According to ML-r²SCAN+rVV10 with HSE06 band edges, Pbca ZnSb(010) on P-1 Bi4O7(010) has a VBO (ZnSb relative to Bi4O7) of 1.60 eV.
At the ML-r²SCAN level, the Mn-Co-Ru compound Mn2CoRu (P4/mmm, #123) shows a formation enthalpy of -0.10 eV/atom.
At the ML-r²SCAN level, NaTaNb12O33 (Pmmm) shows an ε_∞ of 5.06.
At the ML-HSE level, a F-for-O substitution (FO) in O11P2W2 (Pnma, #62) (remark: further charges may be stable) shows a (+/0) charge transition level above the VBM of 3.15 eV.
According to ML-r²SCAN, the W-Ni-Pt compound WNiPt (C2/c, #15) has a formation enthalpy of -0.18 eV/atom.
At the ML-r²SCAN level, As at infinite dilution in niobium metal shows a ΔH_sol (elemental solute reference) of -1.24 eV.
At the ML-r²SCAN level, amorphous Si45Ta28Y27 oxynitride with 6% N (remark: a learned potential made the glass) shows an estimated E_gap (incl. tail states) of 3.61 eV.
According to ML-r²SCAN+U, TiV2O4 (titanium vanadium oxide) (R-3m, #166) has a formation enthalpy of -2.64 eV/atom.
According to ML-r²SCAN+rVV10, the cadmium selenide (10-10) [P63mc]/gallium arsenide (111)B [F-43m] interface (remark: this method failed a lab check) has an interfacial work of separation of 0.81 J/m².
At the ML-r²SCAN level, Zn3Pt on amorphous HfO2 (remark: a learned potential made the glass; this method failed a lab check) shows an effective work function of 3.86 eV.
At the ML-r²SCAN+rVV10 level, Fm-3m Ag(100) on Pm-3m RuAl(110) (remark: this method failed a lab check) shows an interfacial work of separation of 2.75 J/m².
At the ML-r²SCAN level, non-crystalline aluminum tantalum titanium oxide (Ta/(Al+Ta+Ti) = 0.3, Ti/(Al+Ta+Ti) = 0.25) (remark: a learned potential made the glass) shows a static dielectric constant ε_0 of 15.2.
At the ML-r²SCAN level, the Ta-Zr-Zn compound TaZr2Zn (P4/mmm, #123) shows a shear elastic modulus of 42.7 GPa.
According to ML-r²SCAN+rVV10, the Zr2InN(10-10) [P63/mmc]/In5Cl9(10-11) [R-3c] interface (remark: this method failed a lab check) has an interfacial work of separation of 0.83 J/m².
According to ML-r²SCAN+rVV10, Sn(100) on MoB(112) (α-MoB structure) (remark: this method failed a lab check) has an interfacial work of separation of 2.02 J/m².
At the ML-r²SCAN level, non-crystalline aluminum tantalum silicon oxide (Ta/(Al+Ta+Si) = 0.32, Si/(Al+Ta+Si) = 0.24) (remark: a learned potential made the glass) shows a formation energy of -3.00 eV/atom.